{"compound": "TiRhCuSr", "space_group": "F4̄3m", "method": "ML-r2SCAN", "reflectivity for light of wavelength 550 nm [%]": 49}
{"compound": "Sc₃Ni₂Ge₇", "space_group": "R3̄m", "method": "ML-r2SCAN", "reflectivity for light of wavelength 550 nm [%]": 60}
{"compound": "BaVPdAl", "space_group": "F4̄3m", "method": "ML-r2SCAN", "reflectivity for light of wavelength 550 nm [%]": 47}
{"compound": "Ti₆Fe₇", "space_group": "Pbam", "method": "ML-r2SCAN", "reflectivity for light of wavelength 550 nm [%]": 54}
{"compound": "Cr₉In₆Fe₃Ag₁₆Ir₆", "space_group": "R3̄m", "method": "ML-r2SCAN", "reflectivity for light of wavelength 550 nm [%]": 58}
{"compound": "Yb2ScGe6", "space_group": "Amm2", "method": "ML-r2SCAN", "reflectivity for light of wavelength 550 nm [%]": 56}
{"compound": "ScRuIrBe₂", "space_group": "I4̄3m", "method": "ML-r2SCAN", "reflectivity for light of wavelength 550 nm [%]": 51}
{"compound": "Mn2FeRh4Sb", "space_group": "P4/mmm", "method": "ML-r2SCAN", "reflectivity for light of wavelength 550 nm [%]": 52}
{"compound": "MoGa₅", "space_group": "I4/mmm", "method": "ML-r2SCAN", "reflectivity for light of wavelength 550 nm [%]": 52}
{"compound": "TaNb6Fe", "space_group": "Pm-3", "method": "ML-r2SCAN", "reflectivity for light of wavelength 550 nm [%]": 65}
{"compound": "Ca2Sr4Bi3O2", "space_group": "I4/mmm", "method": "ML-r2SCAN+rVV10", "reflectivity for light of wavelength 550 nm [%]": 21}
{"compound": "LaCu6Mg6", "space_group": "Immm", "method": "ML-r2SCAN", "reflectivity for light of wavelength 550 nm [%]": 68}
{"compound": "SrZn4Sb12", "space_group": "Im-3", "method": "ML-r2SCAN+rVV10", "reflectivity for light of wavelength 550 nm [%]": 63}
{"compound": "SrYIrSb", "space_group": "P2/m", "method": "ML-r2SCAN", "reflectivity for light of wavelength 550 nm [%]": 42}
{"compound": "Y₄TaCo₅", "space_group": "P4/mmm", "method": "ML-r2SCAN", "reflectivity for light of wavelength 550 nm [%]": 48}
{"compound": "MgPt₁₁Ga", "space_group": "C2/m", "method": "ML-r2SCAN", "reflectivity for light of wavelength 550 nm [%]": 69}
{"compound": "SnP2", "space_group": "Pa-3", "method": "ML-r2SCAN", "reflectivity for light of wavelength 550 nm [%]": 47}
{"compound": "Mn2ZrIr", "space_group": "Fm-3m", "method": "ML-r2SCAN", "reflectivity for light of wavelength 550 nm [%]": 51}
{"compound": "Sr₃ZrAu₈", "space_group": "R3m", "method": "ML-r2SCAN", "reflectivity for light of wavelength 550 nm [%]": 56}
{"compound": "DyAg₄Cu₄", "space_group": "P4₂/nmc", "method": "ML-r2SCAN", "reflectivity for light of wavelength 550 nm [%]": 64}
{"compound": "Ti₃CaO", "space_group": "Cmcm", "method": "ML-r2SCAN", "reflectivity for light of wavelength 550 nm [%]": 54}
{"compound": "Tl4BSr3Cl2", "space_group": "C2/m", "method": "ML-r2SCAN", "reflectivity for light of wavelength 550 nm [%]": 48}
{"compound": "TaBi₂O₆", "space_group": "P4₂/mnm", "method": "ML-r2SCAN", "reflectivity for light of wavelength 550 nm [%]": 19}
{"compound": "Sr2Si4Ni2IrRh", "space_group": "I-4m2", "method": "ML-r2SCAN", "reflectivity for light of wavelength 550 nm [%]": 45}
{"compound": "La5Ag4Ga", "space_group": "P4/mmm", "method": "ML-r2SCAN", "reflectivity for light of wavelength 550 nm [%]": 56}
{"compound": "HfPd2Sn", "space_group": "R-3m", "method": "ML-r2SCAN", "reflectivity for light of wavelength 550 nm [%]": 44}
{"compound": "La₂PdSi₃", "space_group": "Fmmm", "method": "ML-r2SCAN", "reflectivity for light of wavelength 550 nm [%]": 46}
{"compound": "Ge3SiTe", "space_group": "P21/m", "method": "ML-r2SCAN+rVV10", "reflectivity for light of wavelength 550 nm [%]": 44}
{"compound": "Y₃N₄Ge₄", "space_group": "Immm", "method": "ML-r2SCAN", "reflectivity for light of wavelength 550 nm [%]": 34}
{"compound": "Au2BiGe3", "space_group": "R-3", "method": "ML-r2SCAN+rVV10", "reflectivity for light of wavelength 550 nm [%]": 66}
{"compound": "ordered ScGe₀.₅Sn₀.₅", "space_group": "P2₁/m", "method": "ML-r2SCAN", "reflectivity for light of wavelength 550 nm [%]": 45}
{"compound": "La₃HfPd₁₂", "space_group": "Im3̄m", "method": "ML-r2SCAN", "reflectivity for light of wavelength 550 nm [%]": 53}